Compound	Space group	Method	K/μ
LaYRhPt	Amm2	ML-r2SCAN	3.43